{"compound": "Al0.6875Ga0.3125P0.8125Sb0.1875/In0.4375Al0.25Ga0.3125As0.4375P0.5625 on In0.1875Al0.8125P(001)", "method": "ML-HSE06 with spin–orbit coupling", "remark": "this method failed a lab check", "valence band discontinuity ΔEv (positive if higher in Al0.6875Ga0.3125P0.8125Sb0.1875) [eV]": -0.08}
{"compound": "Al0.625Ga0.375As0.25Sb0.75/Cd0.125Mg0.875S0.4375Se0.5625 on GaSb(001)", "method": "ML-HSE06 with spin–orbit coupling", "remark": "this method failed a lab check", "valence band discontinuity ΔEv (positive if higher in Al0.625Ga0.375As0.25Sb0.75) [eV]": 2.04}
{"compound": "AlxGa1−xAs (x = 0.375)/ZnSe1−xTex (x = 0.0625) heterostructure, (110) orientation, at the in-plane lattice constant of In0.6875Al0.3125P", "method": "ML-HSE06 with spin–orbit coupling", "remark": "this method failed a lab check", "valence band discontinuity ΔEv (positive if higher in Al0.375Ga0.625As) [eV]": 0.69}
{"compound": "CdSe1−xTex (x = 0.9375)/HgxCd1−xTe (x = 0.6875) heterostructure, (001) orientation, at the in-plane lattice constant of CdTe", "method": "ML-HSE06 with spin–orbit coupling", "remark": "this method failed a lab check", "valence band discontinuity ΔEv (positive if higher in CdSe0.0625Te0.9375) [eV]": -0.35}
{"compound": "InxGa1−xAs (x = 0.4375)/MgS heterostructure, (001) orientation, at the in-plane lattice constant of GaSb", "method": "ML-HSE06 with spin–orbit coupling", "remark": "this method failed a lab check", "valence band discontinuity ΔEv (positive if higher in In0.4375Ga0.5625As) [eV]": 2.13}
{"compound": "Si0.75Ge0.25/Al0.9375Ga0.0625As0.5P0.375Sb0.125 on Ge(110)", "method": "ML-HSE06 with spin–orbit coupling", "remark": "this method failed a lab check", "valence band discontinuity ΔEv (positive if higher in Si0.75Ge0.25) [eV]": 0.50}
{"compound": "AlP/In0.1875Al0.8125As0.3125P0.6875 heterostructure, (110) orientation, at the in-plane lattice constant of GaAs", "method": "ML-HSE06 with spin–orbit coupling", "remark": "this method failed a lab check", "valence band discontinuity ΔEv (positive if higher in AlP) [eV]": -0.20}
{"compound": "AlAs/In0.375Al0.625As0.875Sb0.125 heterostructure, (001) orientation, at the in-plane lattice constant of InP", "method": "ML-HSE06 with spin–orbit coupling", "remark": "this method failed a lab check", "valence band discontinuity ΔEv (positive if higher in AlAs) [eV]": -0.26}
{"compound": "ZnxCd1−xSe (x = 0.5625)/In0.125Al0.6875Ga0.1875P heterostructure, (001) orientation, at the in-plane lattice constant of Zn0.625Cd0.375Se", "method": "ML-HSE06 with spin–orbit coupling", "remark": "this method failed a lab check", "valence band discontinuity ΔEv (positive if higher in Zn0.5625Cd0.4375Se) [eV]": -0.29}
{"compound": "In0.3125Al0.4375Ga0.25N/AlN heterostructure, (0001) orientation, at the in-plane lattice constant of Cd0.1875Zn0.8125O", "method": "ML-HSE06 with spin–orbit coupling", "remark": "this method failed a lab check", "valence band discontinuity ΔEv (positive if higher in In0.3125Al0.4375Ga0.25N) [eV]": 0.34}
{"compound": "InxGa1−xP (x = 0.5)/Al0.5Ga0.5As0.75Sb0.25 heterostructure, (001) orientation, at the in-plane lattice constant of InP", "method": "ML-HSE06 with spin–orbit coupling", "remark": "this method failed a lab check", "valence band discontinuity ΔEv (positive if higher in In0.5Ga0.5P) [eV]": -0.32}
{"compound": "In0.625Ga0.375P/Si0.65625Ge0.21875Sn0.125 on GaAs(001)", "method": "ML-HSE06 with spin–orbit coupling", "remark": "this method failed a lab check", "valence band discontinuity ΔEv (positive if higher in In0.625Ga0.375P) [eV]": -0.59}
{"compound": "In0.8125Al0.1875As0.5P0.5/InxAl1−xP (x = 0.5625) heterostructure, (110) orientation, at the in-plane lattice constant of Zn0.6875Cd0.3125S", "method": "ML-HSE06 with spin–orbit coupling", "remark": "this method failed a lab check", "valence band discontinuity ΔEv (positive if higher in In0.8125Al0.1875As0.5P0.5) [eV]": 0.62}
{"compound": "CdxMg1−xS (x = 0.75)/MgS heterostructure, (001) orientation, at the in-plane lattice constant of Ge", "method": "ML-HSE06 with spin–orbit coupling", "remark": "this method failed a lab check", "valence band discontinuity ΔEv (positive if higher in Cd0.75Mg0.25S) [eV]": 0.77}
{"compound": "AlSb/AlxGa1−xSb (x = 0.375) heterostructure, (001) orientation, at the in-plane lattice constant of Zn0.375Cd0.625S", "method": "ML-HSE06 with spin–orbit coupling", "remark": "this method failed a lab check", "valence band discontinuity ΔEv (positive if higher in AlSb) [eV]": -0.29}
{"compound": "InxGa1−xN (x = 0.0625)/AlxGa1−xN (x = 0.5) heterostructure, (0001) orientation, at the in-plane lattice constant of GaN", "method": "ML-HSE06 with spin–orbit coupling", "remark": "this method failed a lab check", "valence band discontinuity ΔEv (positive if higher in In0.0625Ga0.9375N) [eV]": 0.40}
{"compound": "In0.1875Al0.8125As0.0625Sb0.9375/InxAl1−xSb (x = 0.3125) heterostructure, (001) orientation, at the in-plane lattice constant of InP", "method": "ML-HSE06 with spin–orbit coupling", "remark": "this method failed a lab check", "valence band discontinuity ΔEv (positive if higher in In0.1875Al0.8125As0.0625Sb0.9375) [eV]": -0.14}
{"compound": "Zn0.5Cd0.5S/In0.0625Al0.9375P0.6875Sb0.3125 on GaAs(001)", "method": "ML-HSE06 with spin–orbit coupling", "remark": "this method failed a lab check", "valence band discontinuity ΔEv (positive if higher in Zn0.5Cd0.5S) [eV]": -1.50}
{"compound": "InAs0.875Sb0.125/Al0.8125Ga0.1875As0.3125Sb0.6875 on GaSb(001)", "method": "ML-HSE06 with spin–orbit coupling", "remark": "this method failed a lab check", "valence band discontinuity ΔEv (positive if higher in InAs0.875Sb0.125) [eV]": -0.03}
{"compound": "Hg0.5Zn0.375Mg0.125S/In0.125Al0.625Ga0.25P heterostructure, (001) orientation, at the in-plane lattice constant of InP", "method": "ML-HSE06 with spin–orbit coupling", "remark": "this method failed a lab check", "valence band discontinuity ΔEv (positive if higher in Hg0.5Zn0.375Mg0.125S) [eV]": -0.51}
{"compound": "InxAl1−xAs (x = 0.75)/InxAl1−xAs (x = 0.6875) heterostructure, (001) orientation, at the in-plane lattice constant of GaSb", "method": "ML-HSE06 with spin–orbit coupling", "remark": "this method failed a lab check", "valence band discontinuity ΔEv (positive if higher in In0.75Al0.25As) [eV]": 0.01}
{"compound": "Zn0.1875Cd0.125Mg0.6875S0.75Se0.25/InxAl1−xP (x = 0.8125) heterostructure, (001) orientation, at the in-plane lattice constant of GaAs", "method": "ML-HSE06 with spin–orbit coupling", "remark": "this method failed a lab check", "valence band discontinuity ΔEv (positive if higher in Zn0.1875Cd0.125Mg0.6875S0.75Se0.25) [eV]": -1.41}
{"compound": "InxGa1−xP (x = 0.5)/GaP1−xSbx (x = 0.3125) heterostructure, (001) orientation, at the in-plane lattice constant of GaAs", "method": "ML-HSE06 with spin–orbit coupling", "remark": "this method failed a lab check", "valence band discontinuity ΔEv (positive if higher in In0.5Ga0.5P) [eV]": -0.63}
{"compound": "In0.1875Ga0.8125As/In0.375Al0.4375Ga0.1875As on In0.9375Ga0.0625As(110)", "method": "ML-HSE06 with spin–orbit coupling", "remark": "this method failed a lab check", "valence band discontinuity ΔEv (positive if higher in In0.1875Ga0.8125As) [eV]": 0.27}